To the reader: each result here is what a machine-learned model estimates the named functional would give, not a calculation or measurement. Some random noise has been added.

The separation energy per unit area (after relaxation, impurity kept on the side that minimizes the energy) that estimated r²SCAN assigns to cobalt (0001) bonded to TaN-terminated ditantalum nitride ($\bar{1}$2$\bar{1}$1) with 6.9e14 atoms/cm² of P in between (remark: not checked against measurements) is about 3.9 J m⁻².
This section concerns one Zn atom adsorbed on the sheet as a nearest neighbour of an added Hf atom on top of the layer in monolayer molybdenum ditelluride (remark: all defects neutral), whose pair binding energy in estimated HSE is 2.28 eV.
As for the Nb interstitial held at the vacancy-dopant cluster TeV in α-germanium (remark: all defects neutral), the interstitial trapping energy with estimated HSE comes out at 2.60 eV.
The estimated HSE binding energy of the complex for neutral pair from neutral constituents (> 0 is attractive) for the Al-La pair (Al_{i}–La_{Ge}) in zinc-blende Si0.5Ge0.5 (#216, an ordered alloy) is about 3.0 eV.
When Hf on Si's site next to interstitial Pt in zinc-blende SiGe (F-43m, an ordered alloy) is treated with estimated HSE, the E<sub>b</sub> (positive = bound) for neutral pair from neutral constituents is 1.8 eV.
The binding energy for neutral pair from neutral constituents (isolated defects minus complex) that estimated HSE assigns to Fe on Al's site next to interstitial Ag in zinc-blende AlAs (F-43m) is about 0.6 eV.
Estimated r2SCAN+rVV10 predicts the relaxed adhesion energy (work per area to split the interface, minimized over which surface keeps the impurity) for rhenium (0001) in contact with yttrium orthovanadate (100) across an interface containing 7.9 atoms of Cl per square nanometre (remark: this method failed a lab check: a work of adhesion's change between two substrates) to be 0.5 J m⁻².
